* Ba3Sn2MoO9 (P63/mmc), at 300 K: ML-r2SCAN+U median phonon group velocity (heat-carrying modes) 2.86 km/s
* Mg3N2 (Ia-3), at 300 K: ML-r²SCAN median phonon group velocity (heat-carrying modes) 5.23 km/s
* cubic La2 Mg1 O4 (Fd-3m), temp. 300 K: ML-r²SCAN median phonon group velocity (heat-carrying modes) 2.79 km/s
* hexagonal B10 H10 Na2 (P6422), temp. 300 K: ML-r²SCAN median phonon group velocity (heat-carrying modes) 2.33 km/s
* orthorhombic Mn3 O40 Re9 Sr16 (Cmce), temp. 300 K: ML-r2SCAN+U median phonon group velocity (heat-carrying modes) 2.66 km/s
* BeGa3F10 (P-4m2), at 300 K: ML-r²SCAN median phonon group velocity (heat-carrying modes) 2.81 km/s
* rhombohedral Co1 O6 Ti2 Zn1 (R3), temp. 300 K: ML-r2SCAN+U median phonon group velocity (heat-carrying modes) 3.79 km/s
* cubic Mn2 Ni4 P1 S16 Y1 (I23), temp. 300 K: ML-r2SCAN+rVV10 median phonon group velocity (heat-carrying modes) 2.66 km/s